amorphous Ba–Hf–Ca–O (14.5 at.% Ba, 14.5 at.% Hf, 13.7 at.% Ca and 57.3 at.% O)
functional: ML-r2SCAN+rVV10
remark: a learned potential made the glass
formation energy per atom: -3.36 eV atom⁻¹